Estimated by a model fitted to DFT

[estimated HSE06] c-Si, single Bi atom replacing Si directly beside the Na_i defect: binding energy at E_F = the valence band's top = -0.34 eV
[ML-estimated HSE06] alpha-Al2O3 (R-3c), Sb on Al's site next to interstitial Be: binding energy (positive if they attract) (Sb_Al(0) + Be_i(+2) → Sb_Al–Be_i(+2)) = 0.65 eV
[surrogate HSE06] zinc-blende GaAs, complex of Mg on the Ga site and a Cr interstitial: neutral binding energy = 1.55 eV
[estimated HSE06] β-Si3N4, Sn_Si substitutional defect adjacent to Zr at a site normally held by Si: stabilization energy of the pair in Sn_Si(0) + Zr_Si(0) → Sn_Si–Zr_Si(0) = -0.09 eV
[estimated HSE06] cuprite Cu2O, complex of substitutional Cl on the O site and Sr substituting for Cu at nearest-neighbour separation: complex binding energy, Cl_O(+1) + Sr_Cu(+1) → Cl_O–Sr_Cu(+2) = -0.26 eV
[estimated HSE06] h-BN (P63/mmc), Al_B-Y_B pair: binding energy (positive if they attract) (Al_B(-1) + Y_B(0) → Al_B–Y_B(-1)) = 0.74 eV
[surrogate HSE06] germanium, Cu-on-Ge substitution directly beside one Zn atom in place of a host Ge atom: complex binding energy for total charge -1 = 0.58 eV
[ML-HSE06] monoclinic HfO2 (P21/c), Ag_Hf substitutional defect and substitutional Ca on the Hf site side by side: Fermi-level-dependent binding energy at mid-gap = -1.03 eV